amorphous Pr$_{2}$Si$_{2}$O$_{9}$ on a Ge substrate
functional: ML-r²SCAN with hybrid band edges
remark: a learned potential made the glass; this method failed a lab check; 4f levels left out
electron barrier height: 3.5 eV

amorphous Y$_{2}$O$_{3}$ on a 3C-SiC substrate
functional: ML-r²SCAN with hybrid band edges
remark: a learned potential made the glass; this method failed a lab check
electron barrier height: 2.6 eV

amorphous Hf$_{0.1}$Sn$_{0.9}$O$_{2}$ on a 1L MoS$_{2}$ substrate
functional: ML-r²SCAN with hybrid band edges
remark: a learned potential made the glass; this method failed a lab check
electron barrier height: -1.2 eV

amorphous Dy0.8Ca0.2O1.4 on 4H-SiC
functional: ML-r²SCAN with hybrid band edges
remark: a learned potential made the glass; this method failed a lab check; 4f levels left out
electron barrier height: -0.3 eV

amorphous Nb0.7Zr0.3O2.35 on InAlAs2
functional: ML-r²SCAN with hybrid band edges
remark: a learned potential made the glass; this method failed a lab check
electron barrier height: 0.5 eV

amorphous Si$_{0.9}$P$_{0.1}$O$_{1.76}$N$_{0.2}$ on a SiGe$_{3}$ substrate
functional: ML-r²SCAN with hybrid band edges
remark: a learned potential made the glass; this method failed a lab check
electron barrier height: 3.8 eV

amorphous Al0.5La0.5O1.29N0.14 on Si
functional: ML-r²SCAN with hybrid band edges
remark: a learned potential made the glass; this method failed a lab check
electron barrier height: 1.7 eV

amorphous Zr$_{0.5}$Mg$_{0.5}$O$_{1.09}$N$_{0.27}$ on an InGaAs$_{2}$ substrate
functional: ML-r²SCAN with hybrid band edges
remark: a learned potential made the glass; this method failed a lab check
electron barrier height: 2.3 eV

amorphous Ti0.8P0.2O2.1 on GaN
functional: ML-r²SCAN with hybrid band edges
remark: a learned potential made the glass; this method failed a lab check
electron barrier height: 1.0 eV

amorphous Al0.7Mg0.3O0.98N0.25 on GaAs
functional: ML-r²SCAN with hybrid band edges
remark: a learned potential made the glass; this method failed a lab check
electron barrier height: 1.7 eV

amorphous Mg0.7Sm0.3O1.15 on monolayer MoSe2
functional: ML-r²SCAN with hybrid band edges
remark: a learned potential made the glass; this method failed a lab check; 4f levels left out
electron barrier height: 2.8 eV

amorphous Hf$_{0.9}$Eu$_{0.1}$O$_{1.95}$ on a 1L WSe$_{2}$ substrate
functional: ML-r²SCAN with hybrid band edges
remark: a learned potential made the glass; this method failed a lab check
electron barrier height: 1.6 eV

amorphous Zr$_{0.6}$Tm$_{0.4}$O$_{1.8}$ on a GaN substrate
functional: ML-r²SCAN with hybrid band edges
remark: a learned potential made the glass; this method failed a lab check; 4f levels left out
electron barrier height: 1.5 eV

amorphous Si$_{0.8}$Mg$_{0.2}$S$_{1.8}$ on a GaN substrate
functional: ML-r²SCAN with hybrid band edges
remark: a learned potential made the glass; this method failed a lab check
electron barrier height: 2.3 eV

amorphous Ga$_{0.8}$In$_{0.2}$O$_{1.5}$ on an InAs substrate
functional: ML-r²SCAN with hybrid band edges
remark: a learned potential made the glass; this method failed a lab check
electron barrier height: 0.9 eV

amorphous Sn$_{0.8}$Tm$_{0.2}$O$_{1.1}$ on a 4H-SiC substrate
functional: ML-r²SCAN with hybrid band edges
remark: a learned potential made the glass; this method failed a lab check; 4f levels left out
electron barrier height: -1.3 eV

amorphous Ga2Ti2O7 on monolayer WS2
functional: ML-r²SCAN with hybrid band edges
remark: a learned potential made the glass; this method failed a lab check
electron barrier height: 0.5 eV

amorphous Mg$_{0.1}$Ca$_{0.9}$O on a Si$_{3}$Ge substrate
functional: ML-r²SCAN with hybrid band edges
remark: a learned potential made the glass; this method failed a lab check
electron barrier height: 1.4 eV

amorphous Al$_{0.9}$Hf$_{0.1}$O$_{1.55}$ on a 1L WSe$_{2}$ substrate
functional: ML-r²SCAN with hybrid band edges
remark: a learned potential made the glass; this method failed a lab check
electron barrier height: 1.4 eV

amorphous Ti0.7Al0.3S1.85 on GaN
functional: ML-r²SCAN with hybrid band edges
remark: a learned potential made the glass; this method failed a lab check
electron barrier height: 0.7 eV

amorphous ZnPO$_{4}$ on a 1L WSe$_{2}$ substrate
functional: ML-r²SCAN with hybrid band edges
remark: a learned potential made the glass; this method failed a lab check
electron barrier height: 1.1 eV

amorphous ScSmO$_{3}$ on a 4H-SiC substrate
functional: ML-r²SCAN with hybrid band edges
remark: a learned potential made the glass; this method failed a lab check; 4f levels left out
electron barrier height: 0.2 eV

amorphous Be$_{0.9}$Si$_{0.1}$O$_{1.1}$ on a Si substrate
functional: ML-r²SCAN with hybrid band edges
remark: a learned potential made the glass; this method failed a lab check
electron barrier height: 2.7 eV

amorphous Mg$_{0.7}$Hf$_{0.3}$O$_{1.3}$ on a 1L MoS$_{2}$ substrate
functional: ML-r²SCAN with hybrid band edges
remark: a learned potential made the glass; this method failed a lab check
electron barrier height: 3.0 eV

amorphous B0.8Sr0.2O1.02N0.25 on 4H-SiC
functional: ML-r²SCAN with hybrid band edges
remark: a learned potential made the glass; this method failed a lab check
electron barrier height: 2.3 eV

amorphous Dy$_{0.7}$La$_{0.3}$O$_{1.5}$ on a Ge substrate
functional: ML-r²SCAN with hybrid band edges
remark: a learned potential made the glass; this method failed a lab check; 4f levels left out
electron barrier height: 2.6 eV

amorphous Ga2O3 on Si3Ge
functional: ML-r²SCAN with hybrid band edges
remark: a learned potential made the glass; this method failed a lab check
electron barrier height: -0.4 eV

amorphous Si0.6Pt0.4O1.45N0.36 on monolayer WS2
functional: ML-r²SCAN with hybrid band edges
remark: a learned potential made the glass; this method failed a lab check
electron barrier height: 1.1 eV

amorphous Pb$_{0.9}$Sc$_{0.1}$O$_{1.95}$ on a Ge substrate
functional: ML-r²SCAN with hybrid band edges
remark: a learned potential made the glass; this method failed a lab check
electron barrier height: 0.9 eV

amorphous Al0.7Sn0.3O1.2N0.3 on In2AsP
functional: ML-r²SCAN with hybrid band edges
remark: a learned potential made the glass; this method failed a lab check
electron barrier height: 1.3 eV

amorphous Si$_{0.6}$In$_{0.4}$N$_{1.2}$ on a Ga$_{2}$AsSb substrate
functional: ML-r²SCAN with hybrid band edges
remark: a learned potential made the glass; this method failed a lab check
electron barrier height: 0.8 eV

amorphous Hf$_{0.7}$Ta$_{0.3}$O$_{1.31}$N$_{0.56}$ on a GaN substrate
functional: ML-r²SCAN with hybrid band edges
remark: a learned potential made the glass; this method failed a lab check
electron barrier height: 0.8 eV